Estimates, from a fitted model

For each compound: ML-estimated atomic volume Ω [Å³ per atom]; ML-estimated modulus of compression [GPa]; ML-estimated formation enthalpy [eV/atom]; ML-estimated melting point [K]; ML-estimated thermal conductivity k [W m⁻¹ K⁻¹]
Ce2Ca3C5O15F2 | 11.7, 91, -2.7, 1374, 2.13
Ca3NaIrO6 | 12.5, 108, -2.4, 1684, 2.74
Au24Cu76 | 13.1, 152, -0.07, 1237, 203
GdFe3Cu | 15.5, 103, -0.08, 1318, 12.8
Ni3IrN | 10.6, 244, -0.02, 1407, 15.6
Ba2Co2O2SeS | 20, 61, -1.8, 1653, 1.64
Cs3Tb2Cl9 | 32, 18.1, -2.6, 1106, 0.69
K1.8Ba0.2NiP2 | 25, 29.0, -0.62, 1105, 1.82